A fitted model's guesses for known or invented materials (not first-principles results)

Q: What does ML-DFT-r2SCAN give for RhTiVS<sub>4</sub> (Imma)?
A: The spin polarisation of the current is 0 %.

Task: estimate the ML-DFT-r2SCAN result for V<sub>2</sub>CoPd<sub>3</sub>Au<sub>6</sub> (P4/mmm).
Answer: spin polarisation of the current 3 %

Task: estimate the ML-DFT-r2SCAN result for Co3MoN4 (P312).
Answer: spin polarisation of the current 4 %

Q: What does ML-DFT-r2SCAN give for CdTiVS4 (Imma)?
A: The spin polarisation of the current is 99 %.

Q: What does ML-DFT-r2SCAN give for Hf2ZrMoRu3Rh3 (P4/mmm)?
A: The spin polarisation of the current is 2 %.

Task: estimate the ML-DFT-r2SCAN result for Fe<sub>15</sub>Pd<sub>44</sub>C (P4/m).
Answer: spin polarisation of the current 65 %

Task: estimate the ML-DFT-r2SCAN result for VSbSe (P2<sub>1</sub>/c).
Answer: spin polarisation of the current -7 %

Task: estimate the ML-DFT-r2SCAN result for Li<sub>2</sub>UNiS<sub>2</sub> (C2/m).
Answer: spin polarisation of the current 67 %

Q: What does ML-DFT-r2SCAN give for Cu<sub>2</sub>YAl<sub>3</sub> (Imma)?
A: The spin polarisation of the current is 7 %.

Q: What does ML-DFT-r2SCAN give for Au<sub>5</sub>SnMo<sub>6</sub> (Immm)?
A: The spin polarisation of the current is 7 %.

Q: What does ML-DFT-r2SCAN give for ScNi<sub>14</sub>Si (P4/mmm)?
A: The spin polarisation of the current is 48 %.

Q: What does ML-DFT-r2SCAN give for PFeIrPt (I-4m2)?
A: The spin polarisation of the current is 27 %.